# Surrogate-model predictions for possibly hypothetical materials (not first-principles results)

formula & method & remark & electron barrier height [eV] \\
\hline
Pnma PdSi(111) on I-42m Cu2CdSnTe4(101), fit 3 & ML-r²SCAN+rVV10 with HSE06 band edges & this method failed a lab check & 0.21 \\
diyttrium carbide (0001)/yttrium scandate (110) contact & ML-r²SCAN+rVV10 with HSE06 band edges & this method failed a lab check & 1.77 \\
TiAlN$_{2}$(001) [rock salt (100)]/bismuth orthosilicate (110) contact & ML-r²SCAN+rVV10 with HSE06 band edges & this method failed a lab check & 1.60 \\
molybdenum(100)/calcium fluoride (111) contact & ML-r²SCAN+rVV10 with HSE06 band edges & this method failed a lab check & 2.45 \\
PdHg(110)/dicesium trisulfide (110) contact & ML-r²SCAN+rVV10 with HSE06 band edges & this method failed a lab check & 1.40 \\
copper diselenide (010)/Ca$_{4}$Bi$_{2}$O(001) contact & ML-r²SCAN+rVV10 with HSE06 band edges & this method failed a lab check & 1.38 \\
cobalt monosilicide (110)/SrBi$_{2}$O$_{4}$(100) contact & ML-r²SCAN+rVV10 with HSE06 band edges & this method failed a lab check & 0.84 \\
Fm-3m Au(100) on Pna21 MgGeN2(010) & ML-r²SCAN+rVV10 with HSE06 band edges & this method failed a lab check & 2.08 \\
titanium disilicide (010) [Cmcm]/HgSrTe$_{2}$(001) [P$\bar{4}$m2] [zincblende (100)] contact & ML-r²SCAN+rVV10 with HSE06 band edges & this method failed a lab check & -0.24 \\
Co$_{2}$AlSi$_{2}$(11$\bar{2}$0)/indium vanadate (001) contact & ML-r²SCAN+rVV10 with HSE06 band edges & this method failed a lab check & 1.18 \\
tungsten disilicide (001)/boron suboxide (01$\bar{1}$2) contact & ML-r²SCAN+rVV10 with HSE06 band edges & this method failed a lab check & 1.12 \\
PrPt$_{2}$(110)/cubic zinc sulfide (100) contact & ML-r²SCAN+rVV10 with HSE06 band edges & this method failed a lab check; 4f levels left out & 1.44 \\
P6/mmm TaB2(0001) on R-3c AlF3(11-20) & ML-r²SCAN+rVV10 with HSE06 band edges & this method failed a lab check & 2.97 \\
Co$_{2}$FeAl(100)/lithium peroxide (10$\bar{1}$0) [P$\bar{6}$2m] contact & ML-r²SCAN+rVV10 with HSE06 band edges & this method failed a lab check & 2.17 \\
nickel(II) sulfide (11$\bar{2}$0)/monoclinic zirconia(11$\bar{1}$) contact & ML-r²SCAN+rVV10 with HSE06 band edges & this method failed a lab check & 2.21 \\
nickel antimonide (10$\bar{1}$0)/cubic copper(I) iodide (110) contact & ML-r²SCAN+rVV10 with HSE06 band edges & this method failed a lab check & 1.87 \\
Mo$_{2}$GaC(0001)/indium monosulfide (010) contact & ML-r²SCAN+rVV10 with HSE06 band edges & this method failed a lab check & 0.72 \\
Fm-3m Pt(110) on Pm-3m KMgF3(110) & ML-r²SCAN+rVV10 with HSE06 band edges & this method failed a lab check & 4.22 \\
titanium disilicide (010) [Cmcm]/silicon diselenide (100) contact, fit 2 & ML-r²SCAN+rVV10 with HSE06 band edges & this method failed a lab check & 0.62 \\
thorium(100)/zinc germanium nitride (100) contact & ML-r²SCAN+rVV10 with HSE06 band edges & this method failed a lab check & 1.01 \\
rhenium(0001)/CaGeN$_{2}$(001) contact & ML-r²SCAN+rVV10 with HSE06 band edges & this method failed a lab check & 2.12 \\
BaAg$_{5}$(0001)/sodium bromide (110) contact, fit 2 & ML-r²SCAN+rVV10 with HSE06 band edges & this method failed a lab check & 1.65 \\
V$_{3}$Ge(110)/boron phosphide (110) contact & ML-r²SCAN+rVV10 with HSE06 band edges & this method failed a lab check & 1.12 \\
chromium aluminum carbide (0001)/potassium hexachlorostannate (100) contact & ML-r²SCAN+rVV10 with HSE06 band edges & this method failed a lab check & 0.52 \\